Rough figures, taken from calculations and perturbed at random

compound  space group  system  method  remark  result
bixbyite In2O3  -  1NN complex of F at a site normally held by O with the Mo_In substitutional defect  approximate HSE06  -  binding energy of the pair in charge state +3 -0.49 eV
monoclinic HfO2  P21/c  Sn on the Hf sublattice with F substituting for O as its nearest neighbour  approximate HSE06  -  complex binding energy with E_F at the conduction band's bottom 0.58 eV
diamond cubic Si  Fd-3m  first-neighbour pair formed by As occupying one Si site and the Pt-on-Si substitution  approximate HSE06  -  stabilization energy of the pair in As_Si(+1) + Pt_Si(0) → As_Si–Pt_Si(+1) 1.23 eV
InGaZnO4  P2/m  Na_int in the +1 charge state, ordered crystalline  approximate r2SCAN  -  migration barrier (along [0 1 0]) 1.08 eV
alpha-quartz SiO2  P3221  1NN complex of the F_O substitutional defect with F occupying one O site  approximate HSE06  -  +2/0 transition level relative to the CBM (downward) 4.37 eV
4H-SiC  -  nearest-neighbor pair of F substituting for C and B in place of one Si atom  approximate HSE06  -  binding energy (positive if they attract) (between neutral defects) 3.99 eV
θ-Al2O3  -  Fe interstitial, q = +3, unpaired electrons: 5  approximate r2SCAN  -  migration enthalpy (along [0 1 0]) 0.64 eV
HfSiO4  I41/amd  N substituting for O beside B replacing a Si atom  approximate HSE06  -  binding energy (positive if they attract) (between neutral defects) 2.01 eV
beta-Ga2O3  C2/m  F_O-H_i pair  approximate HSE06  -  complex binding energy for total charge 0 0.16 eV
Hf0.5Zr0.5O2 in hafnia's polar orthorhombic form, with Hf and Zr in alternate (001) planes  -  Sc replacing a Hf atom  approximate HSE06  the host may rearrange around Sc_Hf(+1)  transition level for +1/0 relative to the VBM 0.53 eV
zinc-blende SiGe  -  substitutional gallium on the silicon sublattice paired with a fluorine interstitial, an ordered alloy  approximate HSE06  Ga_Si–F_i(0) can rearrange into a lower defect; Ga_Si–F_i can rearrange into a lower defect; F_i can rearrange into a lower defect  pair binding energy for a Fermi level at mid-gap 0.03 eV
hexagonal La2O3  -  -1 state of Sb on interstitial sites  approximate HSE06  -  migration barrier (within the (0 0 1) plane) 0.68 eV
GaN  -  Hf atom at an interstitial site with charge +4, wurtzite  approximate r2SCAN  In r2SCAN a form with the displaced host atom further from the guest, or the host further rearranged, lies up to 0.2 eV below the lowest compact form  activation energy for migration (within the (0 0 1) plane) 1.74 eV
monoclinic ZrO2  -  substitutional Ti on the Zr site and an extra O atom between lattice sites side by side  approximate HSE06  the host may rearrange around Ti_Zr–O_i(-3)  association energy for Ti_Zr(-1) + O_i(-2) → Ti_Zr–O_i(-3) -0.41 eV
tetragonal SrTiO3  I4/mcm  Nb at a Ti site beside a Mg_Ti substitution  approximate HSE06  sensitive to the host's soft mode; the perfect host can distort, which the reference lacks  binding energy (Fermi level at mid-gap) -0.14 eV
wurtzite AlN  -  -3 state of vacancy-mediated In_Al (V_Al partner)  approximate r2SCAN  -  migration barrier (within the (0 0 1) plane) 2.16 eV
zinc-blende GaAs  F-43m  Mg on Ga's site next to Si on As's site  approximate HSE06  -  binding energy (positive if they attract) (Mg_Ga(-1) + Si_As(-1) → Mg_Ga–Si_As(-2)) -1.21 eV
cubic ZnS  -  Zn vacancy  approximate HSE06  -  energy of the 0/-2 transition above the valence band top 0.9 eV